Rough figures, taken from calculations and perturbed at random

## zinc-blende ZnS (space group #216), (Cl_S–Al_Zn) defect complex
approximate HSE results
remark: the host may rearrange around Al_Zn–Cl_S(0)
binding energy (positive if they attract) (between neutral defects): 0.28 eV